Estimates for ideal, clean interfaces

crystal	functional	remark	interfacial work of separation [J/m²]
LaCuO3(11-20) (R-3c) deposited on CaBr2(110) (Pnnm)	ML-r²SCAN+rVV10	this method failed a lab check: work of separation	0.74